BiO3Tb (Pnma, No. 62) has an ML-estimated volume modulus of 120 GPa.

PtSn0.83Sb2.17 has an ML-estimated shear sound velocity of 2.3 mm/μs.